Estimates, from a fitted model

Typical value at room temperature, ML-estimated lattice constant c of Y0.5In0.5FeO3 (P6_3cm, no. 185): 12.7 Å
The reference value for the ML-estimated lattice parameter c of FeNi2SbO6 [R3, no. 146] is 19.07 Å.